Estimates for ideal, clean interfaces

the Hf3Si2 (100)/ThNi2 (10-11) interface was studied in ML-r2SCAN+rVV10, where its ideal work of separation equals 3.59 J m⁻².